Surrogate-model predictions

According to ML-predicted r2SCAN, Ni on interstitial sites in the +1 charge state in SiC in P63mc (4H) has a migration barrier of 1.61 eV.